Learned estimates of DFT results for materials that may not exist:

[ML-DFT (r2SCAN)] Hf3Cu3Ge6Ir5Pd2 in Pbam, orthorhombic: R(550 nm) = 48.9 %
[ML-DFT (r2SCAN)] V21Pr3Si9C7 in Cmcm, orthorhombic: R(550 nm) = 51.1 %
[ML-DFT (r2SCAN)] Pt3Sn4NiAl4Zr4 in P63mc, hexagonal: R(550 nm) = 50.0 %
[ML-DFT (r2SCAN)] SnZn2Sr in Cmcm, orthorhombic: R(550 nm) = 56.5 %
[ML-DFT (r2SCAN)] Rh12Mg3Si4 in I-43d: R(550 nm) = 61.3 %
[ML-DFT (r2SCAN)] Pt4ZnBa2Sb3 in P-4m2, tetragonal: R(550 nm) = 50.2 %
[ML-DFT (r2SCAN)] MnTiY2Si2 in P-4m2, tetragonal: R(550 nm) = 45.9 %
[ML-DFT (r2SCAN)] PtCu6AlSc2Hf2 in P4/mmm, tetragonal: R(550 nm) = 45.3 %
[ML-DFT (r2SCAN)] Pd2Ag4Y2LaCa6 in Cm, monoclinic: R(550 nm) = 59.8 %
[ML-DFT (r2SCAN)] NbZr4N6 in Cmmm, orthorhombic: R(550 nm) = 23.8 %
[ML-DFT (r2SCAN)] PtY3Ti in Cmcm, orthorhombic: R(550 nm) = 53.4 %
[ML-DFT (r2SCAN)] Sn2ZnPtBa in I-4m2, tetragonal: R(550 nm) = 51.9 %
[ML-DFT (r2SCAN)] Al5IrSc6 in P63/mmc, hexagonal: R(550 nm) = 53.8 %
[ML-DFT (r2SCAN)] Zr6WRh in I4/mmm: R(550 nm) = 58.2 %
[ML-DFT (r2SCAN)] Mg8Ni3Mo9Ru4 in P4/nmm: R(550 nm) = 60.0 %
[ML-DFT (r2SCAN)] Sc3AlBiAs4Pd9 in P4/mmm, tetragonal: R(550 nm) = 53.3 %